Machine-learning estimates, not calculations

GeO2 [P3121], Co migration by the interstitial mechanism, α-quartz, charge 0
functional: ML-HSE06
migration barrier: 0.46 eV

monoclinic HfO2, diffusion of interstitial Al, q=-1
functional: estimated r²SCAN
migration barrier: 2.24 eV

cubic diamond (C), Sn-Si pair (Sn_C–Si_C)
functional: ML-HSE06
remark: shallow levels aren't counted
(0/+1) CTL below the CBM: 4.12 eV

zinc-blende InP [F-43m], Zr-As pair (Zr_In–As_In)
functional: ML-estimated HSE06
binding energy E_b (neutral pair from neutral constituents, positive = bound): 0.24 eV

hexagonal BN, Y-Y pair (Y_B–Y_B)
functional: ML-estimated HSE06
binding energy E_b ((Y_B-Y_B) (q = +1) formed from Y_B (q = 0) + Y_B (q = +1), positive = bound): 1.08 eV

Nb [Im-3m], Ge migration by the vacancy mechanism, bcc, on Nb's site, paired with a vacancy of Nb
functional: ML-estimated r²SCAN
migration barrier: 1 eV

alpha-SnO [P4/nmm], Ba on Sn's site next to K on Sn's site
functional: ML-estimated HSE06
binding energy E_b (neutral pair from neutral constituents, positive = bound): 0.36 eV

ordered Hf0.5Zr0.5O2 [Pc], As-Al pair (As_Hf–Al_Zr), atomically ordered alloy
functional: surrogate HSE06
binding energy E_b (neutral pair from neutral constituents, positive = bound): 3.2 eV

InGaZnO4 [P2/m], vacancy-Si pair (V_In–Si_Zn), atomically ordered alloy
functional: ML-HSE06
binding energy E_b (E_F at the CBM, positive = bound): 2.05 eV

monoclinic ZrO2, Y-Fe pair (Y_Zr–Fe_Zr)
functional: ML-estimated HSE06
remark: shallow levels aren't counted
(-3/-2) CTL above the VBM: 3.59 eV

bixbyite In2O3, vacancy-mediated Ta diffusion on the In sublattice, q=-1
functional: surrogate r²SCAN
migration barrier: 3.18 eV

zinc-blende Si0.5Ge0.5, N-Ru pair (N_i–Ru_Ge), atomically ordered alloy
functional: surrogate HSE06
remark: shallow levels aren't counted
(0/+1) CTL above the VBM: 0.75 eV

wurtzite AlN [P63mc], Se-C pair (Se_N–C_N)
functional: ML-predicted HSE06
binding energy E_b ((C_N-Se_N) (q = +3) formed from C_N (q = +1) + Se_N (q = +1) + h⁺, positive = bound): 0.5 eV

anatase TiO2 [I41/amd], N-Cl pair (N_i–Cl_O)
functional: estimated HSE06
binding energy E_b ((Cl_O-N_i) (q = 0) formed from Cl_O (q = +1) + N_i (q = -1), positive = bound): 0.16 eV

4H-SiC [P63mc], Fe-Ga pair (Fe_i–Ga_Si)
functional: surrogate HSE06
binding energy E_b (neutral pair from neutral constituents, positive = bound): 2.63 eV

wurtzite GaN [P63mc], Zr-Ca pair (Zr_Ga–Ca_Ga)
functional: surrogate HSE06
remark: shallow levels aren't counted
(0/+1) CTL above the VBM: 0.15 eV